ML-r²SCAN predicts that largely disordered Ba$_{3}$Nb deposited on a-SiO$_{2}$ (remark: a learned potential made the glass; this method failed a lab check) has an effective workfunction Φ$_{eff}$ of 2.79 eV.
ML-r2SCAN with HSE06 band edges gives the Co/Si(110) metal-semiconductor junction, with Te segregation (remark: this method failed a lab check) an n-type Schottky barrier of 0.34 eV.
ML-r²SCAN predicts that Fe4TiSi2B (space group Cm) has a bulk modulus B$_{0}$ of 185 GPa.
ML-r²SCAN gives CaGaLiN$_{2}$ (space group P2$_{1}$/c) an effective mass of electrons of 0.32 mₑ.
ML-r²SCAN predicts that the (11$\bar{2}$6) surface plane of Ba$_{3}$Bi$_{2}$ (space group R$\bar{3}$c) has an ionisation energy of 3.02 eV.
ML-r2SCAN+U predicts that neodymium cobaltite (space group Pnma) (at 300 K) has an isotopically pure lattice thermal conductivity of 8.0 W/m·K.
ML-r2SCAN+U gives CrLiO$_{5}$PZr (space group R3) a hole effective mass m$_{h}$* of 12.6 mₑ.
ML-r²SCAN gives Ga$_{2}$GeMgP$_{4}$ (space group I$\bar{4}$2m) a r2SCAN-calculated ε$_{inf}$ of 9.0.
ML-r2SCAN+rVV10 gives Na4Li7CuP4 (space group P-43m) an effective mass of electrons of 0.40 mₑ.
ML-r2SCAN+rVV10 with HSE06 band edges gives cubic TiN(100) on a marcasite-type OsSb$_{2}$(101) substrate (remark: this method failed a lab check) an n-type Schottky barrier of 0.60 eV.
ML-HSE06 gives F$_{11}$GaTa$_{2}$ (space group Ibam) an ε$_{∞}$ of 2.34.
ML-r²SCAN predicts that the (211) surface of HfGe2O6 (space group P42/mnm) has a γ$_{surf}$ of 1.03 J/m^2.
ML-r²SCAN predicts that Co$_{4}$Ge$_{7}$Mo$_{4}$ (space group I4/mmm) has a G of 107 GPa.
ML-r²SCAN gives the (121) surface plane of GaHgSc (space group Imma) a WF of 4.01 eV.
ML-r²SCAN gives Sc$_{5}$Zr (space group C2/m) an intraband plasma frequency of 2.27 eV.
an ML model of a dielectric-dependent hybrid + SOC predicts that the junction between LaSc$_{0.75}$Ga$_{0.25}$O$_{3}$ and Bi$_{0.5}$Y$_{0.5}$ScO$_{3}$, (001) orientation, at the in-plane lattice constant of BiScO$_{3}$ (remark: this method failed a lab check) has a CBM of Y$_{0.5}$Bi$_{0.5}$ScO$_{3}$ relative to LaGa$_{0.25}$Sc$_{0.75}$O$_{3}$ of -1.35 eV.
ML-r2SCAN+rVV10 with HSE06 band edges gives bcc Mo(110) on an orthorhombic K$_{2}$PtS$_{2}$(011) substrate (remark: this method failed a lab check) an n-type Schottky barrier of 0.47 eV.
an ML model of a learned potential predicts that a-Y2O3-SiO2-Sc2O3 (39.6 mol% Y2O3 and 9.7 mol% Sc2O3, balance SiO2) has a ρ of 4.18 g cm⁻³.
ML-r²SCAN predicts that B$_{2}$BaO$_{6}$Si (space group Ibam) has a heat of formation of -2.94 eV/atom.
ML-r²SCAN gives the (001) surface of Ti6GaAl5 (space group P2/m) a WF of 4.30 eV.
ML-r2SCAN+rVV10 with HSE06 band edges predicts that Fm-3m Pd(111) on Fm-3m Li2O(111) (remark: this method failed a lab check) has an n-type Schottky barrier of 4.96 eV.
ML-r2SCAN with HSE06 band edges gives Cl on O's site in Ga4SiO8 (space group C2/m) (remark: further charges may be stable) a transition level ε(1+/0) measured from the VBM of 3.97 eV.
ML-r²SCAN predicts that WNi2Ir (space group I-4m2) has a heat of formation of -0.16 eV/atom.
ML-r²SCAN gives FePdSi (space group P4/nmm) an intraband plasma frequency of 3.37 eV.